# Properties predicted by machine learning for possibly hypothetical materials

Crystal	Symmetry	Case	Theory	Remark	Result
lanthanum aluminate(110) slab	No. 221	from the bulk band edges	ML-HSE06	-	ionisation energy 7.35 eV
TiS2	R-3m	interstitial H	ML-r2SCAN+rVV10 with HSE06 band edges	further charges may be stable	trap level Et − Ev (+1/0) 0.65 eV
Cd5V4	No. 139	cadmium vacancy diffusion, path: the easiest	ML-r2SCAN on a learned potential's paths	-	activation barrier for hopping 0.35 eV
bismuth niobate(100) slab	No. 30	from the bulk band edges	ML-HSE06	-	ionisation energy 6.61 eV
two-layer BaPSe3 slab	-	-	ML-r2SCAN+rVV10	this method failed a lab check	work of adhesion 0.252 J/m^2
ScAgBaTe2Se	No. 63	Ag_i diffusion, ion charge: 1, path: the easiest	ML-r2SCAN+rVV10 on a learned potential's paths	-	activation barrier for hopping 0.42 eV
a-Al0.6Ti0.4O1.7 on top of SiGe	-	-	ML-r2SCAN with hybrid band edges	a learned potential made the glass; this method failed a lab check	conduction band offset (CBO, Al0.6Ti0.4O1.7 relative to SiGe) 1.04 eV
InCa3P3	No. 64	phosphorus interstitial	ML-r2SCAN+rVV10 with HSE06 band edges	further charges may be stable	trap level Et − Ev (+1/0) 0.65 eV